## amorphous Si65Sr35 oxynitride with 14% N
an ML model of a learned potential results
density: 3.25 g/cm³

## aluminum silicon oxynitride glass (Al0.66Si0.34O1.055N0.41)
an ML model of a learned potential results
density: 2.85 g/cm³

## amorphous Si66Al24Sc10 oxide
an ML model of a learned potential results
density: 2.41 g/cm³

## germanium magnesium oxynitride glass (Ge0.52Mg0.48O0.857N0.442)
an ML model of a learned potential results
density: 3.58 g/cm³

## amorphous Sb68Al32 oxynitride with 14% N
an ML model of a learned potential results
density: 4.58 g/cm³

## Ga–Se glass (26 at.% Ga and 74 at.% Se)
an ML model of a learned potential results
density: 4.42 g/cm³

## aluminum silicon strontium oxynitride glass (Al0.59Si0.35Sr0.06O1.366N0.186)
an ML model of a learned potential results
density: 2.86 g/cm³

## lanthanum silicon oxynitride glass (La0.52Si0.48O0.982N0.506)
an ML model of a learned potential results
density: 4.94 g/cm³

## Si0.57Al0.22Mg0.21Ox glass
an ML model of a learned potential results
density: 2.46 g/cm³

## Ge–As–Te glass (10 at.% Ge, 24 at.% As and 66 at.% Te)
an ML model of a learned potential results
density: 5.36 g/cm³

## amorphous Si57La43 oxynitride with 32% N
an ML model of a learned potential results
density: 4.58 g/cm³

## aluminum gallium lanthanum oxide glass (Ga/(Al+Ga+La) = 0.15, La/(Al+Ga+La) = 0.09)
an ML model of a learned potential results
density: 3.56 g/cm³

## Ge–Si–S glass (5 at.% Ge, 6 at.% Si and 89 at.% S)
an ML model of a learned potential results
density: 1.96 g/cm³

## Ga–Si–As–Se glass (52 at.% Ga, 8 at.% Si, 31 at.% As and 9 at.% Se)
an ML model of a learned potential results
density: 4.69 g/cm³

## amorphous Se48La43Ti9 oxide
an ML model of a learned potential results
density: 4.81 g/cm³

## SiLaMgOx glass (Si:La:Mg = 83:13:4)
an ML model of a learned potential results
density: 2.75 g/cm³

## amorphous Se54Al40Ti6 oxide
an ML model of a learned potential results
density: 3.31 g/cm³

## amorphous As87Al13 oxide
an ML model of a learned potential results
density: 3.40 g/cm³

## SiYTiOx glass (Si:Y:Ti = 76:15:9)
an ML model of a learned potential results
density: 2.65 g/cm³

## Al0.7Ge0.3Ox glass
an ML model of a learned potential results
density: 3.27 g/cm³

## silicon aluminum tantalum oxynitride glass (Si0.57Al0.28Ta0.15O1.113N0.548)
an ML model of a learned potential results
density: 3.67 g/cm³

## Ga–Sb–S glass (6 at.% Ga, 9 at.% Sb and 85 at.% S)
an ML model of a learned potential results
density: 2.60 g/cm³

## amorphous Ge29As8Se63
an ML model of a learned potential results
density: 4.07 g/cm³

## Ga–Ta–Te–Se glass (17 at.% Ga, 11 at.% Ta, 52 at.% Te and 20 at.% Se)
an ML model of a learned potential results
density: 5.34 g/cm³

## Ga–Ge–Te glass (12 at.% Ga, 37 at.% Ge and 51 at.% Te)
an ML model of a learned potential results
density: 5.30 g/cm³

## Si–As–Te–Se glass (9 at.% Si, 32 at.% As, 52 at.% Te and 7 at.% Se)
an ML model of a learned potential results
density: 4.95 g/cm³

## Ga–Ge glass (28 at.% Ga and 72 at.% Ge)
an ML model of a learned potential results
density: 4.85 g/cm³

## TaMgOx glass (Ta:Mg = 91:9)
an ML model of a learned potential results
density: 6.09 g/cm³

## magnesium aluminum oxynitride glass (Mg0.61Al0.39O0.825N0.247)
an ML model of a learned potential results
density: 2.89 g/cm³

## Si0.62Al0.27Sr0.11Ox glass
an ML model of a learned potential results
density: 2.59 g/cm³

## amorphous Ge20Si6Se57S17
an ML model of a learned potential results
density: 3.39 g/cm³

## As–Sb glass (53 at.% As and 47 at.% Sb)
an ML model of a learned potential results
density: 5.51 g/cm³